Task: estimate the ML-r²SCAN+rVV10 result for melt-quenched amorphous 63ZnO–29.5In₂O₃–7.5Ga₂O₃ (mol%) (remark: a learned potential made the glass).
Answer: mass density 6.20 g/cm^3

Task: estimate the ML-r²SCAN+U+rVV10 result for Cu2NiO3 [C2/c].
Answer: shear modulus 61 GPa

Q: What does ML-r²SCAN give for Zr2MnPd3Ge4 [P-4m2]?
A: The estimated E_gap is 0.00 eV.

Q: What does ML-r²SCAN give for tetragonal Hf₂Nb₄Ge₃Au₃ [I4/mmm]?
A: The bulk modulus B0 is 167 GPa.